Estimates from a network trained on simulations (not calculations)

ML-r2SCAN+U run on ZnAsF5 (P21/c) finished: electron band mass = 1.2 m_e
ML-r2SCAN+rVV10 run on SnNaP (P63mc) finished: electron band mass = 0.3 m_e